Surrogate-model predictions

crystal; space group; system; theory; remark; result
4H-SiC; -; (Si(C) + Zn(C)) complex; ML-HSE06 hybrid DFT; -; binding energy Eb (isolated defects minus complex) for EF at midgap 0.45 eV
InGaZnO4; P2/m; Al on Ga's site next to Be on In's site, an ordered alloy; ML-predicted HSE06 hybrid DFT; -; binding energy Eb (isolated defects minus complex) for EF at the VBM 0.04 eV
BN; F-43m; Sc on B's site next to Zr on B's site; ML-HSE06 hybrid DFT; shallow levels aren't counted; (+1/0) donor level above the valence band 4.37 eV
bixbyite In2O3; Ia-3; S on O's site next to interstitial F; estimated HSE06 hybrid DFT; shallow levels aren't counted; (+5/+3) transition level above the valence band 1.01 eV
zircon-type ZrSiO4; -; S(i) migration, q=+2; ML-estimated HSE06 hybrid DFT; -; migration barrier 1.25 eV
o-HfO2; Pca2_1; (Mn(Hf) + Zr(Hf)) complex; surrogate HSE06 hybrid DFT; shallow levels aren't counted; (-1/-2) double acceptor level above the valence band 3.09 eV
baddeleyite (ZrO2); -; (F(O) + S(O)) complex; ML-HSE06 hybrid DFT; shallow levels aren't counted; (+7/+5) transition level above the valence band 0.85 eV
HfZrO4; Pc; Mg migration by the interstitial mechanism, ordered ferroelectric, charge 0; ML-predicted r2SCAN meta-GGA; -; migration barrier 1.61 eV
zinc-blende GaAs; -; As-vacancy-assisted migration of As-site O, q=0; ML-predicted r2SCAN meta-GGA; -; migration barrier 2.59 eV
cubic BAs; F-43m; (Ni(B) + Re(B)) complex; ML-HSE06 hybrid DFT; -; binding energy Eb (isolated defects minus complex) for Ni(B)′ + Re(B)^× ⇌ (Ni(B)-Re(B))′ 0.29 eV
fcc Ni; -; Ni-vacancy-assisted migration of Ni-site C; ML-r2SCAN meta-GGA; -; migration barrier 1.23 eV
tetragonal SrTiO3; I4/mcm; Lu on Sr's site next to interstitial Cr; ML-HSE06 hybrid DFT; -; binding energy Eb (isolated defects minus complex) for Lu(Sr)^• + Cr(i)^•• ⇌ (Lu(Sr)-Cr(i))^••• 0.08 eV
zinc-blende GaP; -; Ga-vacancy-assisted migration of Ga-site Ni, q=-2; estimated HSE06 hybrid DFT; -; migration barrier 2.26 eV
C; Fd-3m; (C(i) + Cu(i)) complex; estimated HSE06 hybrid DFT; -; binding energy Eb (isolated defects minus complex) for C(i)′ + Cu(i)^× ⇌ (C(i)-Cu(i))′ 4.52 eV
rutile SnO2; -; (Ba(Sn) + Sb(Sn)) complex; estimated HSE06 hybrid DFT; shallow levels aren't counted; (+2/+1) double donor level above the valence band 0.16 eV
β-Si3N4; -; (Li(Si) + Zn(Si)) complex; estimated HSE06 hybrid DFT; -; binding energy Eb (isolated defects minus complex) for Li(Si)^× + Zn(Si)′ ⇌ (Li(Si)-Zn(Si))′ 0.92 eV
CaF2; Fm-3m; Mo migration by the interstitial mechanism, fluorite-type, charge +1; surrogate HSE06 hybrid DFT; -; migration barrier 1.82 eV
alpha-Al2O3; R-3c; (Ca(Al) + S(O)) complex; surrogate HSE06 hybrid DFT; shallow levels aren't counted; (0/-1) acceptor level below the conduction band 5.55 eV
zinc-blende CdTe; F-43m; I on Te's site next to In on Cd's site; ML-estimated HSE06 hybrid DFT; shallow levels aren't counted; (+2/0) transition level above the valence band 1.37 eV
wurtzite GaN; -; Ru(i) migration, q=0; ML-estimated HSE06 hybrid DFT; -; migration barrier 1.34 eV
Si2N2O; Cmc21; As migration by the interstitial mechanism, orthorhombic, charge 0; ML-r2SCAN meta-GGA; -; migration barrier 0.81 eV
diamond-cubic Si; -; Au(i) migration, q=0; surrogate r2SCAN meta-GGA; -; migration barrier 0.31 eV
2H-WSe2; -; (Ge(W) + V(W)) complex; ML-predicted HSE06 hybrid DFT; -; binding energy Eb (isolated defects minus complex) for Ge(W)′ + V(W)^× ⇌ (Ge(W)-V(W))′ 0.68 eV
zinc-blende SiGe; -; (P(Si) + Pt(Ge)) complex, ordered alloy phase; ML-predicted HSE06 hybrid DFT; -; binding energy Eb (isolated defects minus complex) for neutral defects 1.19 eV
zinc-blende InP; -; (As(In) + N(P)) complex; ML-HSE06 hybrid DFT; -; binding energy Eb (isolated defects minus complex) for As(In)^• + N(P)^× ⇌ (As(In)-N(P))^• 0.28 eV
zinc-blende AlAs; F-43m; Ca on Al's site next to a vacancy of Al; ML-HSE06 hybrid DFT; -; binding energy Eb (isolated defects minus complex) for EF at the VBM 1.15 eV
rutile TiO2; P42/mnm; Hf on Ti's site next to Y on Ti's site; ML-estimated HSE06 hybrid DFT; shallow levels aren't counted; (+1/0) donor level above the valence band 0.36 eV
α-quartz SiO2; -; (Re(Si) + Te(O)) complex; ML-predicted HSE06 hybrid DFT; -; binding energy Eb (isolated defects minus complex) for Re(Si)^• + Te(O)^• ⇌ (Re(Si)-Te(O))^•• 1.42 eV
Ge-I; -; complex of a substitutional S dopant and a substitutional vanadium dopant; estimated HSE06 hybrid DFT; shallow levels aren't counted; (+1/0) donor level above the valence band 0.54 eV
bixbyite Sc2O3; -; W(i) migration, q=+3; ML-estimated r2SCAN meta-GGA; -; migration barrier 2.31 eV
MgO; Fm-3m; Fe on Mg's site next to interstitial Fe; surrogate HSE06 hybrid DFT; -; binding energy Eb (isolated defects minus complex) for Fe(Mg)^× + Fe(i)^× ⇌ (Fe(Mg)-Fe(i))^× 0.76 eV
BeO; P63mc; Fe migration by the interstitial mechanism, wurtzite, charge +3; surrogate HSE06 hybrid DFT; -; migration barrier 1.53 eV